Machine-learning estimates, not calculations

Crystal, Space group, System, Theory, Result
SiC, -, "Ta_i in the +4 charge state, 4H", surrogate r2SCAN, migration barrier 2.21 eV
SiGe, -, "diffusing Co interstitials, q = -1, ordered zinc-blende", surrogate r2SCAN, migration barrier 0.58 eV
GaN, P63mc, "Cl migration by the vacancy mechanism, wurtzite, on N's site, paired with a vacancy of N, charge +3", ML-r2SCAN, kinetic barrier to long-range diffusion 3.91 eV
Ge, Fd-3m, "Fe atom at an interstitial site with charge +3, diamond-cubic", estimated r2SCAN, migration barrier 0.63 eV
zinc-blende CdTe, -, -2 state of W on the Cd site paired with a Cd vacancy, ML-predicted r2SCAN, energy barrier for diffusion (excluding formation) 1.69 eV
tetragonal ZrO2, -, 0 state of diffusing Ag interstitials, ML-predicted HSE06, energy barrier for diffusion (excluding formation) 1.37 eV
wurtzite BeO, -, interstitial Br in charge state +1, ML-estimated r2SCAN, migration energy 1.91 eV
W, -, "F substituting W and migrating via a W vacancy, bcc", surrogate r2SCAN, migration barrier 1.6 eV
rutile TiO2, -, Cl_i in charge state +3, ML-estimated r2SCAN, migration energy 1.05 eV
ZnTe, F-43m, "P atom at an interstitial site with charge 0, zinc-blende", surrogate HSE06, migration energy 0.6 eV
GeO2, -, "interstitial Pd atoms in the +1 charge state, α-quartz", estimated r2SCAN, rate-limiting migration barrier 0.43 eV
bcc Mo, -, P_Mo with a neighbouring V_Mo, ML-r2SCAN, kinetic barrier to long-range diffusion 1.44 eV
Y3Al5O12, -, "Co_int in charge state +1, garnet", ML-HSE06, hopping barrier for long-range diffusion 0.64 eV
GaP, -, "interstitially diffusing Ta, q = +2, zinc-blende", ML-estimated HSE06, migration enthalpy 1.93 eV
GaAs, -, "W_i in the 0 charge state, zinc-blende", ML-r2SCAN, kinetic barrier to long-range diffusion 1.19 eV